Estimates from a network trained on simulations for possibly hypothetical materials (not first-principles results):

[an ML model of the study of a defect (r2SCAN, against HSE06's band edges)] monoclinic Sr7W4O19 in C2/m, Nb_{W} (remark: further charges may be stable): formation energy of the defect with the Fermi level at mid-gap, under growth conditions that favour it = 0.60 eV
[ML-r2SCAN+rVV10] amorphous Bi73Ti27 oxide (remark: a learned potential made the glass): Young's modulus (Y) = 57 GPa
[ML-r2SCAN+rVV10] orthorhombic Ca3GaAs3 in Cmce: me* = 0.47 mₑ
[ML-r²SCAN] Rb4ZnCdH8 in P4/mmm: me* = 0.51 mₑ
[ML-r²SCAN] tetragonal SrRu3In in I4mm: formation enthalpy = 0.03 eV atom⁻¹
[ML-r²SCAN] YPt3/boron arsenide (001) interface: interfacial energy σ = 0.40 J/m^2
[ML-r2SCAN+rVV10] amorphous Ge33Ti21S29Te17 (remark: a learned potential made the glass): formation energy relative to the pure elements = -0.44 eV atom⁻¹
[ML-r²SCAN] hexagonal CaAu4Ge2 in P6322: bulk modulus B0 = 92 GPa
[ML-r2SCAN with HSE06's shift] amorphous Hf0.52Si0.35Al0.13O1.935 (remark: a learned potential made the glass; this method failed a lab check): estimated Tauc band gap = 5.88 eV
[ML-r²SCAN] orthorhombic La3Pd4Ga4 in Immm: bulk modulus B0 = 92 GPa
[ML-HSE] hexagonal AuSe2 in P-6m2: estimated band gap = 0.00 eV
[ML-r2SCAN+rVV10 with HSE06 band edges] Tl(0001) on PbF2(110) (fluorite structure): electron Schottky barrier = 1.96 eV
[ML-r²SCAN] tetragonal BaIr4B4 in P42/n, paired Ir-on-B and B-on-Ir antisites, charge: 0: defect formation energy E_form of a closely spaced antisite pair = 3.01 eV
[ML-r²SCAN] CoBi in contact with a-HfSiO4 (remark: a learned potential made the glass; this method failed a lab check): effective work function (EWF) = 4.44 eV
[ML-r²SCAN] Ti5CO2N2 in R-3m, (0001) surface: work function = 4.94 eV
[ML-r²SCAN] V3Ir in contact with a-Al2O3 (remark: a learned potential made the glass): unrelaxed work of adhesion = 2.72 J/m^2